Machine-learning estimates, not calculations

When Ag on La's site next to Ga on La's site in rhombohedral perovskite LaAlO3 is calculated with estimated HSE06, the binding energy at E_F = mid-gap is 0.3 eV.

We ran ML-estimated HSE06 on N on C's site next to interstitial Co in 4H-SiC in P63mc and found that its binding energy at E_F = the conduction band's bottom is 0.98 eV.

When a nearest-neighbor pair of a Sb_Ge substitution and B on the Ge site in Ge-I is calculated with ML-estimated HSE06, the binding energy (attraction positive) for B_Ge(-1) + Sb_Ge(+1) → B_Ge–Sb_Ge(0) is 0.34 eV.

We ran ML-estimated HSE06 on a Mg_Zn substitution paired with a H atom at an interstitial site in zinc-blende ZnSe in F-43m and found that its complex binding energy with E_F at the valence band's top is 0.17 eV.

When a Cr_i interstitial beside interstitial chromium in C in Fd-3m is calculated with ML-predicted HSE06, the equilibrium binding energy at the conduction band's bottom is 2.71 eV.

We ran ML-HSE06 on Be on Hf's site next to interstitial N in monoclinic HfO2 in P21/c (remark: shallow levels aren't counted) and found that its +3/+1 ionization level above the VBM is 0.94 eV.

When the 0 state of interstitial Te atoms in Y3Al5O12 (garnet) is calculated with estimated r2SCAN, the migration enthalpy is 0.72 eV.

When the interstitial Mn atom carrying total charge +3 in GaN (wurtzite) is calculated with estimated r2SCAN, the energy barrier for diffusion (excluding formation) is 1.33 eV.